Neural-network predictions for real and hypothetical materials (not calculations)

1. hexagonal molybdenum diselenide (0001)/monoclinic SrBi2O4 (100) stack: ML-r²SCAN+rVV10 (remark: this method failed a lab check) ideal work of separation 0.3 J/m^2
2. Ba4In2Se2S5 in P4/mbm, tetragonal, neutral Ba monovacancy, Ba-rich: ML-r²SCAN+rVV10 formation energy E_f 7.4 eV
3. CaYFeNbO6 in P2_1, monoclinic: ML-r²SCAN E_f -3.0 eV per atom
4. amorphous Si46Ti34Y15La5 oxynitride with 6% N: ML-r²SCAN (remark: a learned potential made the glass) formation energy E_f -3.0 eV per atom
5. germanium-silicon-tellurium glass (21 at.% Ge, 22 at.% Si and 57 at.% Te): ML-r²SCAN+D3 (remark: a learned potential made the glass) formation energy E_f 0.1 eV per atom
6. (130) Y2Sc2O surface in C222, orthorhombic: ML-r²SCAN work function φ 3.1 eV
7. bilayer V2AgS4: ML-r²SCAN+rVV10 (remark: this method failed a lab check) W_sep 0.44 J/m^2
8. K5GaMo4O16 in C2/c: ML-r²SCAN hole effective mass 23 mₑ
9. Ca2ZnSb2 in P4_1, tetragonal, 300 K: ML-r²SCAN+rVV10 isotopically pure lattice thermal conductivity 1.3 W/m-K
10. Tb2YScSb4 in P2/m, monoclinic: ML-r²SCAN+rVV10 unscreened plasma frequency 2.2 eV
11. tetragonal lead titanate (100) with a tetragonal Ba2ZnN2 (001) overlayer: ML-r²SCAN+rVV10 with HSE06 band edges valence band step from PbTiO3 to Ba2ZnN2 1.1 eV
12. La24V8Ga7Rh in C2/m, monoclinic: ML-r²SCAN E_f -0.2 eV per atom
13. NbRhAu2 in R3m: ML-r²SCAN estimated band gap E_g 0.0 eV
14. Li2HgSnSe3S in Cm, monoclinic, S monovacancy: ML-DD-RSH-CAM (remark: further charges may be stable) acceptor level (0/−) above E_v 2.4 eV
15. CdCu2Ge10Te7Se6 in R-3m, rhombohedral, neutral Cu monovacancy, Cu-rich: ML-r²SCAN+rVV10 formation energy E_f 0.2 eV
16. Al in Fm-3m, dilute Mn solute: ML-r²SCAN enthalpy of dissolution of the solute from its elemental form -0.6 eV
17. Rb16HgCa4P8 in R-3m, rhombohedral, temperature: 300: ML-r²SCAN direction-averaged phonon thermal conductivity of the isotopically pure crystal at room temperature from the Boltzmann transport equation with r2SCAN 0.4 W/m-K
18. (102) HgCd2BeTe4 surface in I-42m, tetragonal: ML-r²SCAN+rVV10 ionisation energy 5.4 eV
19. monolayer SnS2 on Cu3Au(111): ML-r²SCAN+rVV10 with HSE06 band edges (remark: this method failed a lab check) Schottky barrier to the conduction band 0.2 eV
20. PbZr3O8 in P2, monoclinic: ML-r²SCAN modulus of rigidity 61 GPa
21. (01-11) LiHfAgAsP surface in P3m1, trigonal: ML-r²SCAN work function φ 4.1 eV
22. MgNiGe2O6 in R3, rhombohedral: ML-r²SCAN E_f -2.0 eV per atom
23. Sc3Sb2O in Immm, orthorhombic: ML-PBEsol B_0 87 GPa
24. Ag4Ga3Al(SeO4)8 in C2/m, monoclinic: ML-r²SCANh estimated band gap E_g 2.8 eV
25. amorphous Si47Fe47Li6 oxide: ML-r²SCAN+rVV10 (remark: a learned potential made the glass) ΔE_f -2.6 eV per atom
26. tetragonal zirconia (101)/cubic zinc sulfide (110) stack: ML-r²SCAN+rVV10 (remark: this method failed a lab check) ideal work of separation 0.8 J/m^2
27. Fe3Ti8O12 in C2/m: ML-PBEsol B_0 212 GPa
28. SrNiZn3 in Pm-3m, cubic: ML-r²SCAN unscreened plasma frequency 3.6 eV
29. KZn2ScO4 in R-3m: ML-r²SCAN B_0 119 GPa
30. (001) MnPt4Ir3 surface in I4/mmm, tetragonal: ML-RPBE CO adsorption energy (RPBE) -1.5 eV
31. Ga26.9Si11.5O57.9N3.7 glass: ML-r²SCAN+rVV10 (remark: a learned potential made the glass) ΔE_f -2.2 eV per atom
32. Ni2HfAl in Fm-3m, cubic: ML-r²SCAN unscreened plasma frequency 4.8 eV